{"formula": "Sc12Co6Ru", "sg": "Im-3", "case": "(310)-oriented surface", "xc": "ML-r²SCAN", "surface energy [J/m²]": 1.52}
{"formula": "zircon-type LuCrO4", "xc": "ML-r²SCANh", "formation energy [eV per atom]": -2.82}
{"formula": "Ir(111) on a PbWO4(101) substrate", "xc": "ML-r²SCAN+rVV10 with HSE06 band edges", "electron barrier [eV]": 2.38}
{"formula": "Sc3Fe2", "sg": "P-3m1", "xc": "ML-r²SCAN+rVV10", "shear modulus [GPa]": 28.4}
{"formula": "Cu(001) on a Zr-terminated SrZrO3(010) substrate", "xc": "ML-r²SCAN+rVV10", "remark": "this method failed a lab check", "work of separation [J/m²]": 1.26}
{"formula": "amorphous K15Se58Ta27", "xc": "ML-r²SCAN", "remark": "a learned potential made the glass", "static dielectric constant": 14.9}
{"formula": "amorphous Hf0.63Al0.18Zr0.15Ti0.04O1.91", "xc": "ML-r²SCAN with HSE06's shift", "remark": "a learned potential made the glass; this method failed a lab check", "predicted Tauc gap [eV]": 4.68}
{"formula": "amorphous P76In20Ti4 oxide", "xc": "ML-r²SCAN+rVV10", "remark": "a learned potential made the glass", "Young's modulus [GPa]": 57}
{"formula": "K4Ba2TlSb3", "sg": "F-43m", "xc": "ML-r²SCAN+rVV10", "formation energy [eV per atom]": -0.77}
{"formula": "amorphous Hf28Se29Zn43", "xc": "ML-r²SCAN+rVV10", "remark": "a learned potential made the glass", "formation energy [eV/atom]": -0.57}
{"formula": "Ba2MoO5", "sg": "P3", "xc": "ML-r²SCAN, quasi-harmonic to first order", "mean linear thermal expansion at 300 K by r2SCAN [10⁻⁶/K]": 15.4}
{"formula": "CaYAs", "sg": "I4/mmm", "xc": "ML-r²SCAN+rVV10", "predicted band gap [eV]": 0.00}